Learned estimates of DFT results for real and hypothetical materials (not calculations)

Calculations on RbCl (100) on an YScO3 (001) substrate with ML-r²SCAN+rVV10 with HSE06 band edges yield a valence offset (film less substrate) of -2.0 eV.

With ML-r²SCAN+rVV10 with HSE06 band edges, we obtain for CuAlS2 (110) on a GdAlO3 (001) substrate (remark: 4f levels left out) a valence offset (film less substrate) of 2.7 eV.

Calculations on BaO (100) on a Sr2Nb2O7 (010) substrate with ML-r²SCAN+rVV10 with HSE06 band edges yield a valence offset (film less substrate) of 2.4 eV.

With ML-r²SCAN+rVV10 with HSE06 band edges, we obtain for BaO (100) on a PbTe (100) substrate a valence offset (film less substrate) of -1.2 eV.

With ML-r²SCAN+rVV10 with HSE06 band edges, we obtain for Au2O3 (100) on a TbVO4 (110) substrate (remark: 4f levels left out) a valence offset (film less substrate) of 1.1 eV.

Calculations on Te2SO7 (010) on a Si3Ge (112) [diamond structure (110)] substrate with ML-r²SCAN+rVV10 with HSE06 band edges yield a valence offset (film less substrate) of -3.5 eV.

With ML-r²SCAN+rVV10 with HSE06 band edges, we obtain for KCl (100) on an YTaO4 (11-1) substrate a valence offset (film less substrate) of -0.1 eV.

With ML-r²SCAN+rVV10 with HSE06 band edges, we obtain for R-3m LiCoO2(0001) on P21/c As2Se3(010) a valence offset (film less substrate) of -0.2 eV.